| Crystal | Symmetry | Case | Method | Surface energy [J/m²] |
|---|---|---|---|---|
| ZnBe2S3 | Cmc21 | (110) surface plane | ML-r2SCAN+rVV10 | 0.73 |
| Cu4ZnO3 | Pmmm | (111) surface plane | ML-DFT-r2SCAN | 0.67 |
| cesium nickel tribromide (CsNiBr3) | P63/mmc | (10-14) surface plane | ML-r2SCAN+U+rVV10 | 0.29 |
| PbGdFeTiO6 | P21 | (102) surface plane | ML-r2SCAN+rVV10 | 1.20 |